Predictions of a model fitted to DFT (not calculations).

P6/mmm MgB2 (0001) contact to P42/nmc HfO2 (001) | ML-r2SCAN+rVV10 with HSE06 band edges (remark: this method failed a lab check) | barrier height ΦBn 1.6 eV
Y6FeSi2Te14 (P3) | ML-hybrid DFT (HSE06) | electronic dielectric constant 9
Mg2VInMoF12 (1 1 0) surface (Imma), from the bulk band edges | ML-hybrid DFT (HSE06) | ionization potential (IP) 6.3 eV
Hf2ZrGa4 (0 0 1) surface (I4/mmm) | ML-DFT (r2SCAN) | specific surface energy 1.6 J/m²
Sr5Mo2N7 (P-1) | ML-DFT (r2SCAN) | effective mass of electrons 1.5 mₑ
LaSbOSe2 (0 0 1) surface (P4/nmm) | ML-r2SCAN+rVV10 | specific surface energy 0.3 J/m²
TiS (P63/mmc) | ML-DFT (r2SCAN) | mean linear CTE at room temperature 10 ppm/°C
FeAl on AlN(0001) | ML-r2SCAN with HSE06 band edges (remark: this method failed a lab check) | barrier height ΦBn 2.6 eV
MoIr2Al8 (Immm) | ML-DFT (r2SCAN) | shear modulus G 105 GPa
Al0.88Ti0.07Nb0.05O1.585 glass | ML-r2SCAN with HSE06's shift (remark: a learned potential made the glass; this method failed a lab check) | estimated band gap energy by the Tauc method 4.3 eV
Eu2GeS4 (P21/m) | ML-hybrid DFT (HSE06) | electronic dielectric constant 5.2
PdCl3 (C2/c) | ML-DFT (r2SCAN) | estimated Eg 0.5 eV
Ag4TiS4 (1 1 0) surface (I-42m), from the bulk band edges | ML-r2SCAN+rVV10 | ionization potential (IP) 5.9 eV
Al with Pd in solid solution (750 K) | ML-DFT (r2SCAN) | GB segregation free energy -0.4 eV
In (101)/SnO2 (100) (rutile type) | ML-r2SCAN+rVV10 with HSE06 band edges | barrier height ΦBn -0.7 eV
TaC (100)/ML SnO junction | ML-r2SCAN+rVV10 with HSE06 band edges (remark: this method failed a lab check) | barrier height ΦBn 1.3 eV